Fm-3m Li2S(110) on Fd-3m Ag2MoO4(111)
functional: ML-r2SCAN+rVV10 with HSE06 band edges
valence band step from Ag2MoO4 to Li2S: 0.4 eV

InSO4H in P-1, Ni_In center
functional: ML-HSE06
remark: further charges may be stable
trap level E_t − E_v (+1/0): 0.4 eV

Ag2NiCs2F11 in P-1
functional: ML-r2SCAN+U
conduction-band effective mass: 6 m_e

C9H11CuCl2Se in P-1
functional: ML-r2SCAN+rVV10
m_h*: 14 m_e

Sn6Pr8GeSeS24 in R3c
functional: ML-HSE06
remark: 4f levels left out
predicted electronic band gap: 2.1 eV

La0.5Bi0.5ScO3/BiLuO3 on Bi0.5Y0.5In0.25Lu0.75O3(001)
functional: an ML model of a dielectric-dependent hybrid with spin–orbit coupling
remark: this method failed a lab check
conduction band step from La0.5Bi0.5ScO3 to BiLuO3: 0.1 eV

TcCrYCaO6 in P21
functional: ML-r2SCAN+U
modulus of rigidity: 95 GPa

RuAl(110) on top of CoSi2(111)
functional: ML-r2SCAN+rVV10
remark: this method failed a lab check
work of separation W_sep: 3.9 J/m^2

rhombohedral BaTiF6(10-10)/tetragonal CuGaS2(110)
functional: ML-r2SCAN+rVV10 with HSE06 band edges
valence band step from CuGaS2 to BaTiF6: -5.3 eV

Au2Ba3Si4 in C2/m
functional: ML-r²SCAN
modulus of rigidity: 34 GPa

CoNb6SbAs3 in R-3m
functional: ML-r²SCAN
bulk modulus B: 171 GPa

GaTi12B3N4 in P-4m2
functional: ML-r²SCAN
modulus of rigidity: 117 GPa

Y6TlS4 in Cmcm, (130) surface
functional: ML-r2SCAN+rVV10
workfunction: 3.0 eV

ML GaTe contacted by Hf(0001)
functional: ML-r2SCAN+rVV10
unrelaxed interfacial cleavage energy: 1.8 J/m^2

CaGa2S4 in Fddd, interstitial H, in the growth that favours it most
functional: ML-r2SCAN with HSE06 band edges
remark: further charges may be stable
ΔH_f (E_F = E_VBM + E_g/2): 1.8 eV

Mn15Ir2Na2 in R-3m
functional: ML-r²SCAN
bulk modulus B: 65 GPa

a-Si0.83Na0.17O1.745
functional: ML-r2SCAN+rVV10
remark: a learned potential made the glass
Young's modulus E: 60 GPa

orthorhombic Ru5Si3(010)/cubic CdSe(111)A
functional: ML-r2SCAN+rVV10 with HSE06 band edges
remark: this method failed a lab check
n-type SBH: 0.1 eV

amorphous Ge43Si13Sb13Te31
functional: ML-r2SCAN with HSE06's shift
remark: a learned potential made the glass; this method failed a lab check
predicted Tauc-plot optical bandgap: 0.4 eV

molybdenum in Fm-3m, dilute-limit Al incorporation
functional: ML-r²SCAN
enthalpy of solution from the pure element: -0.7 eV

MoCa2BaO6 in R-3
functional: ML-PBE0
predicted electronic band gap: 4.7 eV

In4Se3S in C2
functional: ML-r2SCAN+rVV10
modulus of rigidity: 14 GPa

Ag8Co16RbK7Br48 in P-1
functional: ML-HSE06
predicted electronic band gap: 2.7 eV

amorphous Sn41Ge30Ba29 oxide
functional: ML-r2SCAN+rVV10
remark: a learned potential made the glass
energy of formation: -2.1 eV atom⁻¹